Surrogate-model predictions

When the Sc2C(01-11)/HfIr3(100) interface is calculated with surrogate r²SCAN+rVV10, the ideal work of separation (W_sep) is 4.4 J m-2.
We ran surrogate r²SCAN+rVV10 on the YPt2(111)/NbSi2(0001) interface and found that its ideal work of separation (W_sep) is 3.85 J m-2.
When the NdAlO3(0001)/LaN(100) interface is calculated with surrogate r²SCAN+rVV10, the ideal work of separation (W_sep) is 0.98 J m-2.
When the Na(111)/Ag(100) interface is calculated with surrogate r²SCAN+rVV10, the ideal work of separation (W_sep) is 1.12 J m-2.
When P-6m2 TaN(10-10) on P42/mnm SnO2(100) is calculated with surrogate r²SCAN+rVV10 (remark: this method failed a lab check: work of separation), the ideal work of separation (W_sep) is 0.88 J m-2.
When Fm-3m Au(111) on Pna21 CdP2(010) is calculated with surrogate r²SCAN+rVV10 (remark: this method failed a lab check: work of separation), the ideal work of separation (W_sep) is 0.96 J m-2.
We ran surrogate r²SCAN+rVV10 on the CaAg(010)/Sr3Ti2O7(001) interface (remark: this method failed a lab check: work of separation) and found that its ideal work of separation (W_sep) is 1.11 J m-2.
When the PtIn2(111)/Ag(111) interface is calculated with surrogate r²SCAN+rVV10, the ideal work of separation (W_sep) is 1.62 J m-2.
We ran surrogate r²SCAN+rVV10 on Hf(0001) on W-ended W2B(001) (CuAl2 structure) (remark: this method has passed no lab check, and failed one on pairs that react) and found that its separation work is 5.18 J m-2.
When the ScSe(100)/As2Te3(100) interface is calculated with surrogate r²SCAN+rVV10 (remark: this method failed a lab check: work of separation), the ideal work of separation (W_sep) is 0.57 J m-2.
When I-42d CuGaS2(101) on P312 SrGeTeO6(0001) is calculated with surrogate r²SCAN+rVV10, the ideal work of separation (W_sep) is 0.47 J m-2.
We ran surrogate r²SCAN+rVV10 on the Ge3N4(10-10)/ScAlO3(100) interface and found that its ideal work of separation (W_sep) is 1.5 J m-2.
We ran surrogate r²SCAN+rVV10 on I4/mmm In(001) on I-42d SiO2(001) (remark: this method failed a lab check: work of separation) and found that its ideal work of separation (W_sep) is 1.53 J m-2.
We ran surrogate r²SCAN+rVV10 on the Sb2S3(100)/ZnAs(010) interface and found that its ideal work of separation (W_sep) is 0.31 J m-2.
We ran surrogate r²SCAN+rVV10 on the Ti3O(10-10)/TiH2(101) interface and found that its ideal work of separation (W_sep) is 2.67 J m-2.
We ran surrogate r²SCAN+rVV10 on the MgBr2(0001)/Ag3AsS4(010) interface and found that its ideal work of separation (W_sep) is 0.22 J m-2.
When the hexagonal La(0001)/RbHoSe2(10-14) interface is calculated with surrogate r²SCAN+rVV10 (remark: this method failed a lab check: work of separation), the ideal work of separation (W_sep) is 1.11 J m-2.
We ran surrogate r²SCAN+rVV10 on RuAl(110) deposited on wurtzite-structured BeO(11−20) (remark: this method failed a lab check: a work of adhesion's change between two substrates) and found that its separation work is 1.05 J m-2.
We ran surrogate r²SCAN+rVV10 on I4/mmm In(110) on P4/n SrBr2(100) (remark: this method failed a lab check: work of separation) and found that its ideal work of separation (W_sep) is 0.35 J m-2.